This document contains no calculations or measurements, only machine-learned estimates of what each named method would give. Some random noise has been added.

The table lists the ML-predicted r2SCAN relaxed work of separation (cost per unit area of detaching the film, with the impurity on the more favourable face) for Sb(0001)/B-type pentoxide-type Ta2O5(100) with 4.7 atoms of C per square nanometre between film and substrate (remark: not checked against measurements) as about 0.4 J/m2.
The dopant segregation energy (positive if the dopant prefers the semiconductor interior to every interface site) obtained with ML-predicted r2SCAN for the ZrGe/Si(111) heterointerface hosting interstitial Fe (remark: an idealized interface) is -2.14 eV.
We consider the interface between W(110) and PtCoO2(11-20) (delafossite structure) containing O at a dose of 8.7e14 cm^-2 (remark: this method has passed no lab check, and failed one on pairs that react), for which the ML-predicted r2SCAN+rVV10 relaxed work of separation (impurity left on the energetically preferred surface) is 1.17 J/m2.
For the relaxed work of separation (cost per unit area of detaching the film, with the impurity on the more favourable face) of Cr(110)/VN(110) (rock salt structure) with 4.2 S atoms per square nanometre between film and substrate (remark: this method has passed no lab check, and failed one on pairs that react), ML-predicted r2SCAN+rVV10 yields about 1.3 J/m².
The entry for the nearest-neighbour pair of a single Pd atom replacing Si and one S atom in place of a host O atom in zircon, ZrSiO4 records the ML-predicted HSE06 binding energy (drop in energy from two distant neutral defects to one neutral pair) as 2.4 eV.
